# Neural-network predictions for real and hypothetical materials (not first-principles results)

1. As1 Mg1 Sb1 [C2]: ML-DFT (r2SCAN) binding energy E_pol of a hole polaron 8 meV
2. Ba1 La12 Mo1 O24 Sn2 [P1̄]: ML-DFT (r2SCAN) binding energy E_pol of a hole polaron 289 meV